Rough figures, taken from calculations and perturbed at random

With approximate HSE06, we obtain for a defect pair of a missing O atom and a missing O atom in ferroelectric orthorhombic HfO2 a binding energy (V_O^{-2} + V_O^{-2} -> (V_O–V_O)^{-4}, energy released on pairing) of 0.52 eV.